A fitted model's guesses for possibly hypothetical materials:

According to ML-r²SCAN+rVV10 with HSE06 band edges, PdSe2(001) with a Cu3Al(001) overlayer (remark: this method failed a lab check) has a Schottky barrier to the conduction band of 0.35 eV.

According to ML-r²SCAN with HSE06 band edges, K on Ba's site in Ba4RuPt3Cl24 (Pnma) (remark: further charges may be stable) has a transition level ε(0/1-) measured from the VBM of 0.90 eV.